Machine-learning estimates for known or invented materials (not simulated directly)

| compound | symmetry | method | ρ(300 K) [μΩ cm] |
|---|---|---|---|
| tetragonal HfSiO | P4/nmm, #129 | ML-PBEsol+SOC | 20 |
| tetragonal CaMg4Sn5 | P4/mmm, #123 | ML-r²SCAN | 17 |
| trigonal Ta4MnV2Si12Ge | P3m1, #156 | ML-r²SCAN | 45 |
| Sc5PdS4 | Immm | ML-r²SCAN | 62 |
| tetragonal MgVNi6 | P4/mmm, #123 | ML-r²SCAN | 23 |
| hexagonal Lu5HfV4 | P63/mmc, #194 | ML-r²SCAN | 133 |
| Mn4Ge2CN | P-3m1 | ML-r²SCAN | 50 |
| orthorhombic Nb2V10C3N3 | F222, #22 | ML-r²SCAN | 51 |
| Zr3Ga2 | P4/mbm | ML-PBEsol+SOC | 70 |
| cubic RhIrZnSn | F-43m, #216 | ML-PBEsol+SOC | 16 |
| LaGeNbSe5 | P-1 | ML-PBEsol | 145 |
| rhombohedral Ca3Y11Te4Se12 | R-3m, #166 | ML-r²SCAN | 53 |